Estimates, from a fitted model

# ML-estimated cell parameter c [Å]; ML-estimated Debye temperature [K]; ML-estimated formation enthalpy [eV/atom]; ML-estimated bulk modulus [GPa]; ML-estimated thermal conductivity [W/(m K)]
Re3O7Br7 [P31c, No. 159]: 6.99 140 -1.02 12.3 1.30
Ga4Mo2Sc [I4/mmm, No. 139]: 5.26 414 -0.39 141 20.1
Gd2FeS5Pt [I4/mcm]: 9.04 263 -1.47 82 1.61
Ce7In6Fe3.8Ge4.2 [P6/m, No. 175]: 4.910 220 -0.56 70 1.24
Rb2Cr2PHO10 [P31, No. 144]: 9.54 266 -1.98 23.2 1.42
BaRu2Ge2 [I4/mmm, No. 139]: 12.33 257 -0.51 72 8.0
Zr2Bi [P4/nmm, No. 129]: 10.50 203 -0.54 94 9.8
Ag2Hg0.98Pb0.02I4 [I-4, No. 82]: 10.95 82.7 -0.35 13.1 0.321